Estimates, from a fitted model

Columns: ML-estimated band gap [eV]; ML-estimated Knoop hardness [GPa]; ML-estimated bulk modulus K [GPa]
Cd0.1B0.9 = 1.6, 29.0, 181
GaAg1.75Sb5.175P0.575Se11 = 1.2, 1.21, 29.9
Hg2SiTe4 = 1.0, 1.26, 31.3
Sm3In(SO)3 = 2.4, 4.92, 101
LiO2Sm = 5.4, 5.6, 106
Cs0.05Rb0.95YS2 = 4.0, 2.09, 46.1
CsY7Se11 = 1.8, 2.82, 47.5
BaHgSe4Sn = 2.2, 1.51, 27.1
I4O12PdSr = 1.9, 2.58, 34.3
In3S6Sc = 1.6, 2.95, 74
AuS3Tl = 1.6, 1.07, 26.3
CGe4La2N6 = 2.7, 10.1, 110
Al4GeSe7 = 2.9, 3.12, 32.5
CsNa5Cr9O30 = 2.0, 2.25, 22.2
Ge0.1SPb0.9 = 0.8, 0.81, 42.8
K0.7Na0.3SrPS4 = 3.7, 1.65, 25.3
NiS7Si2Sr2 = 2.4, 3.10, 47.1
LaMg2F7Pd = 3.8, 4.55, 79
TlGe0.25C3.75OF9 = 4.9, 1.40, 8.9
PbCl0.97I0.03F = 4.7, 0.62, 47.4
In0.001Mg0.999O = 7.7, 8.6, 162
CaZrO0.4S2.6 = 2.4, 3.80, 79
Mg0.2Cu0.8HOF (space group Pnma) = 3.2, 3.87, 58
Al3CuP2S2 = 2.2, 4.90, 86
Ba3O6SbSm = 3.3, 4.53, 75
Rb2Ga2O5 = 4.0, 3.76, 63
B3Ca10I3O13 = 5.4, 4.12, 58
EuCdGe0.4Si0.6S4 = 2.6, 2.48, 46.8
Sc5Se7 = 1.6, 3.52, 56
Eu0.96Ni0.04Te = 2.0, 1.54, 39.6
ordered K0.5Li0.5Se2 = 1.8, 1.07, 18.1
Mg0.97Zn0.03S = 5.3, 2.49, 77